Q: What does ML-r2SCAN give for the (101) face of Ca₃InSn₃ in P1̄?
A: The E_ads of NH₃ (r2SCAN) is -0.88 eV.

Task: estimate the ML-RPBE result for the (100) face of PdGaTe in P2₁3.
Answer: carbon adsorption energy calculated with the RPBE functional 4.41 eV

Task: estimate the ML-BEEF-vdW, on RPBE's structures result for the (001) face of Ti₂Pd₆Au in C2/m.
Answer: BEEF-vdW hydrogen adsorption energy E_ads -0.25 eV

Q: What does an ML model of the study of adsorption in HSE06+D4 (starting from r2SCAN's structures) give for the (011) face of LaSc₂N₃ in Immm?
A: The ΔE_ads of Cl (HSE06-D4) is -1.93 eV.

Q: What does ML-RPBE give for the (201) face of Zn₃GaCu₁₁Si₃Pd₂ in P4/mbm?
A: The energy of adsorption of CH₃ (GGA-RPBE) is 0.84 eV.

Task: estimate the ML-RPBE result for the (113) face of SrTiN₂ in P4/nmm.
Answer: nitrogen adsorption energy calculated with the RPBE functional 0.89 eV

Task: estimate the ML-RPBE result for the (011) face of NaU₂Te₄ in Imma.
Answer: energy of adsorption of OH (GGA-RPBE) -0.85 eV

Task: estimate the ML model of the study of adsorption in HSE06 (starting from r2SCAN+rVV10's structures) result for the (110) surface of Zr10C9 in C2/c.
Answer: energy of sulfur adsorption with the Heyd–Scuseria–Ernzerhof (HSE06) functional -3.35 eV